crystal	symmetry	case	theory	remark	result
Rh3Os2GaNb2Mn2	Cmmm, orthorhombic	-	ML-DFT (r2SCAN)	-	E_f -0.42 eV/atom
silicon dicarbodiimide	Pn-3m, cubic	H_{i}	an ML model of the study of a defect (r2SCAN, against HSE06's band edges)	further charges may be stable	E_f(defect) at E_F = (E_V + E_C)/2 for the most favorable chemical potentials 1.91 eV
amorphous Hf0.9Sc0.1O1.95 gate dielectric on ML tungsten diselenide	-	-	ML-r2SCAN with hybrid band edges, after melting in r2SCAN	this method failed a lab check	CBO (insulator relative to the semiconductor) 1.58 eV
interface between iron(110) and calcium zirconate (001) (orthorhombic perovskite structure)	-	-	ML-r2SCAN+rVV10 with HSE06 band edges	-	electron barrier height 1.44 eV
calcium nickel thorium oxide CaNiThO6	P-31c, trigonal	-	ML-r2SCAN+U	-	effective mass of electrons 8.2 m₀
monolayer MoTe2 on NbS2	-	-	ML-r2SCAN+rVV10	-	ideal work of separation (unrelaxed) 0.37 J m⁻²
thallium strontium uranium telluride Tl3Sr2UTe6	C2/m, monoclinic	-	ML-r2SCAN+rVV10	-	predicted E_g 0.60 eV
Ba2ZrO4(001) (I4/mmm)/carbon(111) (Fd-3m) interface	-	-	ML-r2SCAN+rVV10 with HSE06 band edges	-	ΔE_v (film relative to the substrate) -0.33 eV
Pt8AlSi3	Pm-3m	-	ML-DFT (r2SCAN)	-	elastic shear modulus 69 GPa
TiZn2 on 3C-SiC(001)	-	-	ML-DFT (r2SCAN)	-	interfacial energy γ 1.74 J m⁻²
amorphous La0.9Ga0.1O1.5 gate dielectric on ML tungsten diselenide	-	-	ML-r2SCAN with hybrid band edges	a learned potential made the glass; this method failed a lab check	CBO (insulator relative to the semiconductor) 3.02 eV
CaSiAsP	Cc	As vacancy	ML-r2SCAN with HSE06 band edges	further charges may be stable	acceptor ionization energy (0/-) 1.06 eV